- Cu/AlGaN2 (10-10): ML-r2SCAN interface energy E_int 2.2 J/m²
- anti-K2NiF4-type Ca4Bi2O (001)/ilmenite-type CaSnO3 (10-14): ML-r2SCAN+rVV10 with HSE06 band edges valence-band edge of Ca4Bi2O above that of CaSnO3 4.3 eV
- GaZrNbO6 (space group P-1): ML-r2SCAN valence-band hole effective mass 3.2 mₑ
- CdInAsTe (space group Aea2), As_Cd defect, at the defect's most favorable μ limit: ML-r2SCAN with HSE06 band edges (remark: further charges may be stable) formation energy with the Fermi level at midgap 1.5 eV
- a-C86B14 (mass density 2.933 g cm⁻³): ML-r2SCAN (remark: a learned potential made the glass) static dielectric constant 13
- BiMn(AsO4)2 (space group Imm2), paired As-on-Bi and Bi-on-As antisites, charge: 0: ML-r2SCAN site-exchange energy for two neighboring atoms 2.2 eV
- amorphous Na71Al29 oxynitride with 28% N: ML-r2SCAN with HSE06's shift (remark: a learned potential made the glass; this method failed a lab check) predicted Tauc bandgap E_g 2.9 eV
- SmCd3Co8Tc (space group Cm): ML-r2SCAN B_0 124 GPa
- ordered Al1.5Ga1.5As0.5P0.5 (space group P-1), (10-1) slab: ML-r2SCAN specific surface energy 0.7 J/m²
- HfNi4Al3 (space group P4/mmm), V_Hf^0 defect, Hf-rich: ML-r2SCAN energy of formation 1.9 eV
- PtGe2 on AlGaSb2(110): ML-r2SCAN interface energy E_int 0.4 J/m²
- Fe impurity in Cu at T = 400 K: ML-r2SCAN free energy of solute segregation to grain boundaries -0.2 eV
- Mn3Ni5BiO17 (space group P1): ML-r2SCAN+U B_0 131 GPa
- Ti2FeHI4Cl6 (space group P21/m): ML-r2SCAN+U+rVV10 (remark: without LO-TO splitting) highest Γ-point phonon frequency 1508 cm^-1
- a-Si0.545Al0.405Y0.05O1.36N0.28: an ML model of a learned potential ρ 2.8 g/cm^3
- SbB (space group Cmmm), (010) slab: ML-PBEsol specific surface energy 0.2 J/m²
- PdInTe (space group P213), (100) surface: ML-PBEsol electron work function 4.5 eV
- a-HfO2/crystalline YTiN2 interface, with 2 interfacial O atoms per nm²: ML-r2SCAN (remark: a learned potential made the glass) work of separation W_sep without relaxation 3.8 J/m²
- monolayer MoSi2N4 on TiC(100): ML-r2SCAN+rVV10 ideal work of separation (unrelaxed) 0.4 J/m²
- PtGaTaO6 (space group P42nm): ML-r2SCAN B_0 243 GPa
- P-3m1 Ac2O3(01-11) on R-3m SrSn2As2(0001), fit 2: ML-r2SCAN+rVV10 (remark: this method failed a lab check) work of interfacial separation 0.4 J/m²
- TiRu3O6 (space group P21/c): ML-r2SCAN+U+rVV10 B_0 258 GPa
- Mg5Ni2As6 (space group Pbam): ML-HSE06 predicted energy band gap 0.0 eV
- BiAlWO6 (space group P-4): ML-r2SCAN r2SCAN electronic dielectric constant 5.0
- La2Ge2O5S2 (space group I4/mmm): ML-r2SCAN static dielectric constant κ 16
- film of rhombohedral KPrTe2 (10-14) on tetragonal VNi3 (112): ML-r2SCAN+rVV10 (remark: this method failed a lab check) work of interfacial separation 1.7 J/m²
- a-SiO2-CaO-P2O5 (molar ratio 79.8:16.6:3.6): ML-r2SCAN (remark: a learned potential made the glass) static dielectric constant 5.2
- Al0.9375Ga0.0625As/In0.0625Al0.9375As heterostructure, (001) orientation, at the in-plane lattice constant of GaAs: ML-HSE06 + SOC (remark: this method failed a lab check) conduction-band edge of In0.0625Al0.9375As above that of Al0.9375Ga0.0625As 0.0 eV
- a-HfO2/Cu3Os interface: ML-r2SCAN (remark: a learned potential made the glass) work of separation W_sep without relaxation 1.4 J/m²
- MnGa31Sn7Sb16AsS8 (space group Cm): ML-r2SCAN+rVV10 predicted energy band gap 0.3 eV
- amorphous Fe52Co26P15Ta7: ML-r2SCAN (remark: a learned potential made the glass) formation energy relative to the pure elements -0.1 eV/atom
- Sr3CrO6 (space group Cmc21), (110) surface: ML-RPBE adsorption energy of atomic hydrogen at the GGA-RPBE level -1.3 eV